Surrogate-model predictions

According to surrogate r2SCAN+rVV10, the Cu(111)–TiSi(001) (FeB type) interface (remark: this method has passed no lab check, and failed one on pairs that react) has a work of separation W_sep of 2.9 J/m².